Machine-learning estimates, not calculations

Crystal	System	Functional	Remark	Energy of the +7/+5 transition above the valence band top [eV]
ferroelectric orthorhombic HfO2	Si on O's site next to interstitial Cu	estimated HSE06	shallow levels aren't counted	2.04